Estimated by a model fitted to DFT

When interstitial vanadium diffusion in 4H-silicon carbide (space group P63mc, No. 186) (charge state +1) is calculated with estimated DFT (r2SCAN), the migration barrier is 3.11 eV.
When migration of the La_Co–V_Co pair in hcp cobalt (space group P63/mmc, No. 194) is calculated with estimated DFT (r2SCAN), the migration barrier is 1.41 eV.